Estimates, from a fitted model

ML-estimated incompressibility [GPa]
BeIn$_{2}$O$_{4}$: 180
NdCe: 28
ZrCu$_{2}$: 120
Cu$_{5}$Ge$_{4}$: 110
NiTeH$_{2}$O$_{5}$: 90
BaTi$_{2}$BAs$_{2}$: 80
ErAsO4: 140
B$_{4}$Sb$_{2}$O$_{9}$: 34
Sc$_{2}$Ni$_{7}$Ge$_{4}$: 150
EuMgO$_{3}$: 150
BH$_{1.824}$Ni$_{0.076}$: 12
Cr$_{0.89}$Co$_{0.11}$: 190
Sm$_{0.8}$Ho$_{0.2}$MnO$_{3}$: 160
ScInSb: 60
TaC0.8835P0.0465: 320
C$_{3}$N: 40
LaAl$_{0.27}$Ni$_{4.73}$ [P6/mmm]: 140
Li$_{2}$Mg(CO$_{3}$)$_{2}$: 70
Zr$_{2}$N: 160
Fe$_{7}$Te$_{6}$: 38
Ag$_{0.87}$Ge$_{0.13}$: 100
C0.7In0.3: 80
PdRu$_{3}$: 270
Pd$_{2}$Cr [I4/mcm]: 170